Machine-learning estimates, not calculations

We ran surrogate r2SCAN+rVV10 on In(110) (I4/mmm) covered by AuZn(100) (Pm-3m) and found that its interface separation energy is 1.7 J m-2.
When MgAl2O4(110) (Fd-3m) covered by VB2(10-11) (P6/mmm) is calculated with surrogate r2SCAN+rVV10 (remark: this method failed a lab check: work of separation), the interface separation energy is 1.2 J m-2.
When SrZn2As2(0001) (P-3m1) covered by CuMnAs(100) (P4/nmm) is calculated with surrogate r2SCAN+rVV10 (remark: this method failed a lab check: work of separation), the interface separation energy is 1.3 J m-2.
When ZnCO3(10-14) (R-3c) covered by Zr(0001) (P63/mmc) is calculated with surrogate r2SCAN+rVV10 (remark: this method failed a lab check: work of separation), the interface separation energy is 1.8 J m-2.
When YPtSb(110) (F-43m) covered by NbIr3(110) (Pm-3m) is calculated with surrogate r2SCAN+rVV10 (remark: this method failed a lab check: work of separation), the interface separation energy is 3.8 J m-2.
When SrF2(110) (Fm-3m) covered by BaO(100) (Fm-3m) is calculated with surrogate r2SCAN+rVV10, the interface separation energy is 0.9 J m-2.
We ran surrogate r2SCAN+rVV10 on Pm-3m ThTe(110) on Pnma PtSi(100) and found that its interface separation energy is 2.4 J m-2.
When ScGe(111) (Cmcm) covered by BaAg2(011) (Imma) is calculated with surrogate r2SCAN+rVV10, the interface separation energy is 1.1 J m-2.
We ran surrogate r2SCAN+rVV10 on MgCu2(110) (Fd-3m) covered by NbGa3(101) (I4/mmm) and found that its interface separation energy is 3.2 J m-2.
When Pm-3n V3Sn(100) on P-31c Ti6O(10-10) is calculated with surrogate r2SCAN+rVV10, the interface separation energy is 4.3 J m-2.
When La2O2S(0001) (P-3m1) covered by MoSi2(110) (I4/mmm) is calculated with surrogate r2SCAN+rVV10 (remark: this method failed a lab check: work of separation), the interface separation energy is 1.2 J m-2.
We ran surrogate r2SCAN+rVV10 on Cu2CdSnTe4(001) (I-42m) covered by Ni(100) (Fm-3m) (remark: this method failed a lab check: work of separation) and found that its interface separation energy is 2.2 J m-2.